Surrogate-model predictions

SiC, vacancy-assisted Bi on C sites (with V_C) carrying total charge +1, 4H | ML-r2SCAN | migration energy: 6.15 eV
o-HfO2 in Pca21, Ni on the Hf sublattice with Zr occupying one Hf site as its nearest neighbour | ML-predicted HSE06 | Fermi-level-dependent binding energy at the host's own trapped hole's level: 0.01 eV
α-Al2O3, Sn_Al-N_i pair | ML-HSE06 | binding energy (positive if they attract) (between neutral defects): 3.18 eV
ZrO2 in P42/nmc, Au migration by the interstitial mechanism, tetragonal, charge +1 | ML-HSE06 | energy barrier for diffusion (excluding formation): 1.51 eV
zinc-blende GaAs, nearest-neighbour pair of a single Al atom replacing Ga and Te occupying one As site | ML-estimated HSE06 | binding energy (positive if they attract) (between neutral defects): -0.01 eV
diamond cubic Si in Fd-3m, 1NN complex of the Co_i defect with interstitial Be | ML-estimated HSE06 | binding energy for all-neutral constituents: 0.59 eV